Values estimated by a neural network for materials that may not exist

We ran ML-r²SCAN+rVV10 on C13H9Cl2N5OS2 [P-1] and found that its hole mass is 7.5 m_e.
When Na$_4$Sm$_2$HgP$_4$SeS$_{14}$ [P$\bar{1}$] is calculated with ML-r²SCAN+rVV10, the hole mass is 2.92 m_e.